Surrogate-model predictions

Crystal; Symmetry; Case; Theory; Result
anatase (TiO2); -; vacancy left by a missing O atom with Ge substituting for Ti as its nearest neighbour; surrogate HSE06; binding energy evaluated at the conduction band's bottom 0.21 eV
zinc-blende GaAs; F-43m; Sn_Ga-F_i complex; surrogate HSE06; energy gain upon Sn_Ga(+1) + F_i(-1) → Sn_Ga–F_i(0) 0.4 eV
Hf0.5Zr0.5O2 in hafnia's polar orthorhombic form, with Hf and Zr in alternate (001) planes; -; As on O's site next to Ta on Hf's site; ML-estimated HSE06; binding energy with pair and constituents neutral 2.92 eV
polar orthorhombic HfO2; -; N substituting for O directly beside Na at a site normally held by Hf; ML-estimated HSE06; binding energy with the Fermi level at the host's own trapped hole's level 2.34 eV
hexagonal La2O3; -; complex of In occupying one La site and F at a site normally held by O at nearest-neighbour separation; estimated HSE06; equilibrium binding energy at mid-gap 0.22 eV
C; Fd-3m; nearest-neighbour pair of one Li atom in an interstitial position and a single C vacancy; ML-estimated HSE06; binding energy (positive if they attract) (v_C(0) + Li_i(+1) → v_C–Li_i(+1)) 3.34 eV
InGaZnO4; P2/m; Cd on Ga's site next to Sn on Ga's site, an ordered alloy; surrogate HSE06; binding energy in the neutral charge state 2.78 eV
diamond cubic Si; -; complex of Sb at a Si site and a Li_i interstitial; estimated HSE06; binding energy for E_F pinned at mid-gap -0.4 eV
monoclinic ZrO2; P21/c; Ba on Zr's site next to Y on Zr's site; ML-HSE06; binding energy associated with Ba_Zr(+1) + Y_Zr(0) → Ba_Zr–Y_Zr(+1) 0.44 eV
wurtzite ZnO; P63mc; Be on the Zn sublattice paired with one Li atom in place of a host Zn atom at nearest-neighbour distance; ML-HSE06; binding energy, neutral complex from neutral partners 0.52 eV
α-quartz SiO2; P3221; Y on Si's site next to a vacancy of Si; ML-predicted HSE06; binding energy of the pair in charge state -1 3.12 eV
α-Al2O3; -; F on O's site next to P on O's site; ML-predicted HSE06; fixed-charge binding energy (q = +1) 0.33 eV